Estimates, from a fitted model

ML-estimated fundamental band gap [eV]
orthorhombic CsCaIBr₂ (No. 62): 5.81
K₂Pd₀.₇₅Pt₀.₂₅Cl₆: 1.85
CsB₃Ta₂S₁₀: 2.13
Li₀.₉Sc₀.₇₁Zr₀.₂₉O₂: 5.44
In₄GeSe₇: 1.70
RhGaS: 1.19
Sr₂Fe₂P₂O: 0.29
Na₀.₂K₀.₈TiAsO₅: 3.30
Na3PS3: 3.47
PrSeCl: 2.32
Bi₁₃O₁₇Br₃: 2.74
DyNaSe2: 3.04
NaH₄S₂I: 4.13
Ba₂SnTe₂S₂: 1.45
SrSbO2N: 2.54
Hf2PtSe6: 0.87